# Machine-learning estimates for real and hypothetical materials

When the (1 0 0) surface of SnNd2O4 (space group #122) is calculated with ML-r2SCAN (remark: 4f levels left out), the ionization potential (IP) is 4.39 eV. When Al0.1875Ga0.8125As0.75P0.25/In0.4375Al0.5Ga0.0625P on GaAs(001) is calculated with ML-HSE06 with spin–orbit coupling (remark: this method failed a lab check), the CBO (second layer − the first layer) is -0.15 eV. We ran ML-r2SCAN with HSE06 band edges on Si vacancy in CuAlSi2As4 (space group I-42m) (in the growth that favours it most) (remark: further charges may be stable) and found that its midgap formation energy is 2.07 eV. When La2Sn2O5 (space group #11) is calculated with ML-r2SCAN, the average linear thermal expansion coefficient at 300 K is 10.0 ×10⁻⁶ K⁻¹. We ran ML-r2SCAN+rVV10 on the (0 0 1) surface of Al2AsP (space group #115) and found that its ionization potential (IP) is 5.72 eV. When Cu3FeSe4 (space group #215) is calculated with ML-r2SCAN, the shear modulus G is 16.5 GPa. We ran ML-r2SCAN on a learned potential's paths on Rh vacancy hopping in La2RhCu (space group #212) (path: the easiest) and found that its E_mig is 1.09 eV. We ran an ML model of a dielectric-dependent hybrid with spin–orbit coupling on the SrZr0.75Sn0.25O3/BiScO3 heterojunction, strained to Ba0.5Ca0.5Zr0.25Hf0.75O3 (001) (remark: this method failed a lab check) and found that its CBO (second layer − the first layer) is -1.51 eV. We ran ML-HSE06 on a-Si0.38Mg0.35Y0.17Sc0.1O1.515 (remark: a learned potential made the glass) and found that its estimated gap with tail states is 5.52 eV. When the (1 1 2) surface of Zr2SiN4 (space group #115) is calculated with ML-r2SCAN+rVV10, the γ_surf is 1.85 J m-2. We ran ML-r2SCAN+rVV10 on Sc(0001) on IrO2(101) (rutile structure) (remark: this method failed a lab check) and found that its separation work is 6.06 J m-2. When the AlN(000-1)–Nb3Pb interface is calculated with ML-r2SCAN with HSE06 band edges (remark: this method failed a lab check), the n-type Schottky barrier is 2.23 eV. When Sr3MgSiN4 (space group #36) is calculated with ML-r2SCAN, the electronic contribution to the dielectric constant is 5.18. We ran ML-r2SCAN on GeAs2 (space group #113) and found that its estimated bandgap is 1.00 eV. When the BaHf0.5Sn0.5O3/YGa0.25Lu0.75O3 heterojunction, strained to BiSc0.75Lu0.25O3 (001) is calculated with an ML model of a dielectric-dependent hybrid with spin–orbit coupling (remark: this method failed a lab check), the CBO (second layer − the first layer) is 0.03 eV. We ran ML-r2SCAN on Ge6LaAl (space group #139) and found that its bare plasma frequency ωpl is 5.07 eV.